Estimated by a model fitted to DFT

crystal  theory  remark  result
Fddd Sc2S3(001) on Fm-3m K2O(111)  surrogate r2SCAN+rVV10  -  work per unit area to separate the interface into two free surfaces 1.12 J/m²
MgAs₄(100) (P4₁2₁2)/AlP(100) (F-43m)  surrogate r2SCAN+rVV10  -  work per unit area to separate the interface into two free surfaces 1.53 J/m²
Nb₃Au(110) (Pm-3n)/WB(001) (I4₁/amd)  surrogate r2SCAN+rVV10  -  work per unit area to separate the interface into two free surfaces 4.81 J/m²
Al(100) (Fm-3m)/NaInSe₂(11-20) (R-3m)  surrogate r2SCAN+rVV10  this method failed a lab check: work of separation  work per unit area to separate the interface into two free surfaces 0.88 J/m²
CuInO₂(01-12) (R-3m)/YVO₄(110) (I4₁/amd)  surrogate r2SCAN+rVV10  -  work per unit area to separate the interface into two free surfaces 0.95 J/m²
Fm-3m Au(110) on P-421m BaS3(100)  surrogate r2SCAN+rVV10  this method failed a lab check: work of separation  work per unit area to separate the interface into two free surfaces 0.93 J/m²
Au(110) (Fm-3m)/Ta₃Al₂C(110) (P4₁32)  surrogate r2SCAN+rVV10  -  work per unit area to separate the interface into two free surfaces 4.11 J/m²
Tl(0001)/tugarinovite-type MoO₂(010)  surrogate r2SCAN+rVV10  this method has passed no lab check, and failed one on pairs that react  reversible work per unit area to separate the interface into two free surfaces 0.66 J/m²
Rh(110) (Fm-3m)/Pt(110) (Fm-3m)  surrogate r2SCAN+rVV10  -  work per unit area to separate the interface into two free surfaces 5.72 J/m²
MgTe₂(110) (Pa-3)/Rb₂O(110) (Fm-3m)  surrogate r2SCAN+rVV10  -  work per unit area to separate the interface into two free surfaces 1.32 J/m²
TbMg(110) (Pm-3m)/HfSiO₄(101) (I4₁/amd)  surrogate r2SCAN+rVV10  this method failed a lab check: work of separation  work per unit area to separate the interface into two free surfaces 1.89 J/m²
Fm-3m LiCl(100) on Pnma BiF3(010)  surrogate r2SCAN+rVV10  -  work per unit area to separate the interface into two free surfaces 0.45 J/m²